The numbers that follow are not calculations or measurements: all are machine-learned estimates of what the specified method would give. Some random noise has been added.

The value we adopt for the ML-estimated r2SCAN relaxed adhesion energy (work per area to split the interface, minimized over which surface keeps the impurity) of the Mo(110)/ZrO2(001) (tetragonal zirconia structure) interface after the addition of an amount of carbon equivalent to 0.85 ML (remark: not checked against measurements) is 0.2 J/m2.
Entry for one tellurium atom in place of a host Si atom at the interface of Si(110) with an overlayer of TaB (remark: an idealized interface): ML-estimated r2SCAN segregation energy per dopant atom = -2.1 eV.
ML-estimated r2SCAN puts the interface segregation energy for niobium at an interstitial site in the interfacial region of EuSi2/Ge(110) (remark: an idealized interface) at -3.7 eV.
Result for the B_Si substitutional defect at the interface of Er5Si3 on Si(111) (remark: an idealized interface), ML-estimated r2SCAN level, interfacial segregation energy (energy at the preferred interface site, taking the semiconductor interior as zero): -0.5 eV.
We consider a Sr–C defect pair (Sr_Al–C_i) in aluminium arsenide, for which the ML-estimated HSE06 association energy (neutral pair from neutral constituents, positive = bound) is 1.7 eV.
For the Pd(111)/Pt-terminated PtCoO2(0001) (delafossite type) stack with 6.3e14 atoms/cm² of oxygen between the layers (remark: this method has passed no lab check, and failed one on pairs that react), the work of separation expected from ML-estimated r2SCAN+rVV10 is 3.4 J/m2.
Method: ML-estimated HSE06; property: binding energy (positive if they attract) (between neutral defects); structure: the (Ru_N–V_O) defect complex in sinoite (Si2N2O); value: 2.62 eV.
Entry for Pd(001) deposited over boron impurities at 1.1e15 cm⁻² on TaN-terminated TaN(10-11) (tungsten carbide structure) (remark: not checked against measurements): ML-estimated r2SCAN relaxed separation energy per unit area = 2.5 J/m2.
